crystal  space group  theory  plasma frequency [eV]
trigonal LaYSc  P3m1  ML-r2SCAN  2.58
tetragonal ZnCu4AlP  P4/mmm  ML-r2SCAN  6.06
cubic MgWI3  Pm-3m  ML-r2SCAN+U  2.45
tetragonal HfNiSn2  P4/nmm  ML-r2SCAN  4.39
orthorhombic BaSr5CuNi3  Fmm2  ML-r2SCAN+rVV10  2.11
hexagonal ScCo3Bi2  P6/mmm  ML-r2SCAN  2.83
monoclinic LaSi4Sn2Pt4  P21/m  ML-r2SCAN  3.37
CaRh2GaSi  I4mm  ML-r2SCAN  4.58
rhombohedral CaCo2CuNi2Pd2  R3m  ML-r2SCAN  4.40
tetragonal TiCrPd14  P4/mmm  ML-r2SCAN  3.98
orthorhombic Sc11Ir4In9  Cmmm  ML-r2SCAN  2.76
monoclinic La8Lu5Mo3S5  C2/m  ML-r2SCAN  1.68
TaPt4Mg5  P4/mmm  ML-r2SCAN  5.17
cubic Ba2Ca3Y3Al2  Pm-3m  ML-r2SCAN  1.85
monoclinic VZr2C2  C2/c  ML-r2SCAN  3.05
tetragonal Sc2MnAuC  P4/mmm  ML-r2SCAN  3.34
hexagonal Y4TiAl12Co2Sn6  P63mc  ML-r2SCAN  2.04
orthorhombic CoSeI  Pmmn  ML-r2SCAN+rVV10  1.29
orthorhombic Sr2Ga2Co3Ni6Pt  Pnma  ML-r2SCAN  2.61
cubic V6FeIn  Pm-3  ML-r2SCAN  2.49
rhombohedral HgInTe2  R-3m  ML-r2SCAN+rVV10  5.35
Ca3Co2Ga9  Immm  ML-r2SCAN  2.80
Gd4Y2Al3Cu3Ge16  I-4  ML-r2SCAN  2.11
hexagonal Ca2Mg6Zn3  P-62m  ML-r2SCAN  5.08